Surrogate-model predictions for materials that may not exist (not first-principles results):

ML-r2SCAN+rVV10 run on amorphous SnZnInHfOx (Sn:Zn:In:Hf = 54:17:16:13) (remark: a learned potential made the glass) finished: formation energy = -2.01 eV/atom
ML-r2SCAN run on Co–Al–Nb–B glass (55 at.% Co, 6 at.% Al, 4 at.% Nb and 35 at.% B) (remark: a learned potential made the glass) finished: formation energy = -0.10 eV/atom
ML-r2SCAN+rVV10 run on amorphous ZrZnTaOx (Zr:Zn:Ta = 48:33:19) (remark: a learned potential made the glass) finished: formation energy = -3.02 eV/atom
ML-r2SCAN+rVV10 run on amorphous SrGaBiOx (Sr:Ga:Bi = 52:40:8) (remark: a learned potential made the glass) finished: formation energy = -2.53 eV/atom
ML-r2SCAN+rVV10 run on amorphous TaTiLaNbOx (Ta:Ti:La:Nb = 44:26:15:15) (remark: a learned potential made the glass) finished: formation energy = -3.19 eV/atom
ML-r2SCAN+rVV10 run on amorphous MgGeInZnOx (Mg:Ge:In:Zn = 49:20:16:15) (remark: a learned potential made the glass) finished: formation energy = -2.24 eV/atom
ML-r2SCAN+rVV10 run on amorphous SiTiCaAlOx (Si:Ti:Ca:Al = 66:13:11:10) (remark: a learned potential made the glass) finished: formation energy = -3.08 eV/atom
ML-r2SCAN+rVV10 run on amorphous ZrNbOx (Zr:Nb = 71:29) (remark: a learned potential made the glass) finished: formation energy = -3.41 eV/atom
ML-r2SCAN+rVV10 run on amorphous B at 2.729 g/cm³ (remark: a learned potential made the glass) finished: formation energy = 0.24 eV/atom
ML-r2SCAN+rVV10 run on amorphous zinc magnesium oxide (Zn0.71Mg0.29O) (remark: a learned potential made the glass) finished: formation energy = -1.88 eV/atom
ML-r2SCAN+rVV10 run on amorphous Hf57Cu18Si14W11 oxide (remark: a learned potential made the glass) finished: formation energy = -3.09 eV/atom
ML-r2SCAN+rVV10 run on amorphous In-doped ZnO (17 cation % In) (remark: a learned potential made the glass) finished: formation energy = -1.57 eV/atom